Machine-learning estimates for possibly hypothetical materials (not calculations):

* junction between In$_{0.625}$Ga$_{0.375}$As$_{0.6875}$P$_{0.3125}$ and Al$_{0.75}$In$_{0.25}$As, coherently strained to (110)-oriented In$_{0.625}$Al$_{0.375}$As: ML-HSE06 with spin–orbit coupling (remark: this method failed a lab check) electron barrier from In$_{0.625}$Ga$_{0.375}$As$_{0.6875}$P$_{0.3125}$ into In$_{0.25}$Al$_{0.75}$As 0.71 eV
* junction between Ge and Ge$_{0.875}$Si$_{0.125}$, coherently strained to (110)-oriented Si$_{0.78125}$Ge$_{0.21875}$: ML-HSE06 with spin–orbit coupling (remark: this method failed a lab check) electron barrier from Ge into Si$_{0.125}$Ge$_{0.875}$ -0.03 eV